Task: estimate the ML model of a learned potential result for melt-quenched amorphous GeSbSe (atomic ratio Ge:Sb:Se = 12:24:64).
Answer: mass density (ρ) 4.71 g cm⁻³

Q: What does an ML model of a learned potential give for amorphous 73.8SiO2·19Al2O3·7.1TiO2?
A: The mass density (ρ) is 2.36 g cm⁻³.

Q: What does an ML model of a learned potential give for melt-quenched amorphous GeSbS (atomic ratio Ge:Sb:S = 20:14:66)?
A: The mass density (ρ) is 2.98 g cm⁻³.

Task: estimate the ML model of a learned potential result for amorphous S64Sr27Ti9 oxynitride with 38% N.
Answer: mass density (ρ) 3.59 g cm⁻³